1. orthorhombic Pr4AgB [#59]: ML-r²SCAN imaginary part of the relative permittivity at 633 nm 19.0
2. YCu2Zn3 [Cmcm]: ML-r²SCAN imaginary part of the relative permittivity at 633 nm 13.9
3. tetragonal ThRhRuSi2 [#119]: ML-r²SCAN imaginary part of the relative permittivity at 633 nm 16.8
4. orthorhombic HfNb3 [#71]: ML-r²SCAN imaginary part of the relative permittivity at 633 nm 14.0
5. tetragonal F2RhPt3Y4 [#115]: ML-r²SCAN imaginary part of the relative permittivity at 633 nm 13.4
6. tetragonal TaNbMn [#107]: ML-r²SCAN imaginary part of the relative permittivity at 633 nm 37.4
7. monoclinic Y6Co2Al [#12]: ML-r²SCAN imaginary part of the relative permittivity at 633 nm 20.3
8. InAg15Bi3Pd2S18 [I4mm]: ML-r²SCAN imaginary part of the relative permittivity at 633 nm 6.5
9. monoclinic LiPtGa6 [#12]: ML-r²SCAN imaginary part of the relative permittivity at 633 nm 30.4
10. hexagonal HfMg3Ag2 [#187]: ML-r²SCAN imaginary part of the relative permittivity at 633 nm 18.5
11. orthorhombic ScPt2Si [#63]: ML-r²SCAN imaginary part of the relative permittivity at 633 nm 18.8
12. Mn2RuSi2 [C2/m]: ML-r²SCAN imaginary part of the relative permittivity at 633 nm 21.0
13. cubic CaLaAgAl [#216]: ML-r²SCAN imaginary part of the relative permittivity at 633 nm 19.1
14. trigonal Ag4GeAl2 [#156]: ML-r²SCAN imaginary part of the relative permittivity at 633 nm 23.1
15. AlZn3InFeCu [P-4m2]: ML-r²SCAN imaginary part of the relative permittivity at 633 nm 29.9
16. monoclinic Os2Al9 [#14]: ML-r²SCAN imaginary part of the relative permittivity at 633 nm 17.4
17. hexagonal Zr4AuInN2 [#187]: ML-r²SCAN imaginary part of the relative permittivity at 633 nm 19.6
18. monoclinic Ba4Ag3Zn2 [#12]: ML-r²SCAN imaginary part of the relative permittivity at 633 nm 10.4
19. La2MgCu4Ga3 [P-4m2]: ML-r²SCAN imaginary part of the relative permittivity at 633 nm 13.6
20. Sr2PdSn3Ga4 [P-4m2]: ML-r²SCAN imaginary part of the relative permittivity at 633 nm 24.4
21. monoclinic Y2N2Cu [#15]: ML-r²SCAN imaginary part of the relative permittivity at 633 nm 5.2
22. tetragonal Ru2TiAgC [#123]: ML-r²SCAN imaginary part of the relative permittivity at 633 nm 27.1
23. rhombohedral Ca2Te3Sb [#166]: ML-r²SCAN imaginary part of the relative permittivity at 633 nm 4.6
24. Rh3GaSn2 [P4/mmm]: ML-r²SCAN imaginary part of the relative permittivity at 633 nm 15.6
25. hexagonal AcIn2 [#191]: ML-r²SCAN imaginary part of the relative permittivity at 633 nm 18.0
26. tetragonal SrCu4Zr2 [#136]: ML-r²SCAN imaginary part of the relative permittivity at 633 nm 17.8
27. tetragonal Y2SnGe [#139]: ML-r²SCAN imaginary part of the relative permittivity at 633 nm 16.8
28. tetragonal FeCu2Zn5 [#139]: ML-r²SCAN imaginary part of the relative permittivity at 633 nm 23.1
29. Sr2CuRuZn6 [R-3m]: ML-r²SCAN imaginary part of the relative permittivity at 633 nm 14.1
30. orthorhombic Nd21Hf9Be2Co [#44]: ML-r²SCAN imaginary part of the relative permittivity at 633 nm 23.7
31. cubic FeMnNiCu [#216]: ML-r²SCAN imaginary part of the relative permittivity at 633 nm 19.3
32. orthorhombic TiMoSi4 [#51]: ML-r²SCAN imaginary part of the relative permittivity at 633 nm 18.3